Machine-learning estimates, not calculations

- cubic Fe(100) on a 3R-CuCrO₂(011̄2) substrate: surrogate r²SCAN+rVV10 (remark: this method failed a lab check: work of separation) separation work 1.7 J m-2
- D03 Fe₃Si(110) on a cubic YPd₃(111) substrate: surrogate r²SCAN+rVV10 separation work 3.1 J m-2
- hexagonal Nb₅N₆(101̄0) on a hexagonal ScB₂(112̄0) substrate: surrogate r²SCAN+rVV10 separation work 3.9 J m-2
- Ga(010) on TiO2-ended BaTiO3(001) (cubic perovskite structure): surrogate r²SCAN+rVV10 (remark: this method failed a lab check: a work of adhesion's change between two substrates) ideal work of separation (W_sep) 1 J m-2